Estimated by a model fitted to DFT

compound, space group, system, method, remark, result
zincblende SiGe, -, "Sc-for-Si substitution complexed with a Pt-for-Ge substitution, an ordered alloy", estimated hybrid DFT (HSE06), shallow levels aren't counted, transition level above valence band (-1/-2) 1 eV
BN, F-43m, Sc on B's site next to Sr on B's site, surrogate hybrid DFT (HSE06), shallow levels aren't counted, transition level above valence band (0/-1) 2.02 eV
2H-WSe2, P63/mmc, Ti on W's site next to a vacancy of Se, ML-predicted hybrid DFT (HSE06), -, binding energy (positive if they attract) (between neutral defects) 0.38 eV
2H-AlN, -, O in an interstitial position complexed with a C-for-N substitution, estimated hybrid DFT (HSE06), shallow levels aren't counted, transition level above valence band (+5/+4) 0.1 eV
zincblende ZnS, -, C-for-S substitution complexed with an Al-for-Zn substitution, estimated hybrid DFT (HSE06), shallow levels aren't counted, transition level above valence band (+1/0) 0.44 eV
Si3N4, P63/m, "B migration by the interstitial mechanism, β-phase, charge +3", ML-predicted hybrid DFT (HSE06), -, migration barrier 0.69 eV
wurtzite BeO, -, Zr-for-Be substitution complexed with a Ca-for-Be substitution, ML-estimated hybrid DFT (HSE06), -, binding energy (positive if they attract) (between neutral defects) 0.68 eV
rocksalt TiN, -, diffusion of interstitial He, ML-DFT (r2SCAN), -, migration barrier 0.73 eV
zincblende ZnSe, -, "diffusion of interstitial Zr, charge state +4", ML-predicted DFT (r2SCAN), -, migration barrier 1.72 eV
ordered ferroelectric HfZrO4, -, "diffusion of interstitial Te, charge state -2", surrogate hybrid DFT (HSE06), -, migration barrier 1.21 eV
diamond-cubic Ge, Fd-3m, interstitial Li next to interstitial Na, ML-estimated hybrid DFT (HSE06), -, binding energy (positive if they attract) (Li_i(+1) + Na_i(+1) + 2 e⁻ → Li_i–Na_i(0)) 0.05 eV
zincblende GaAs, -, "W–vacancy pair moving on the Ga sublattice, charge state 0", estimated DFT (r2SCAN), -, migration barrier 2.18 eV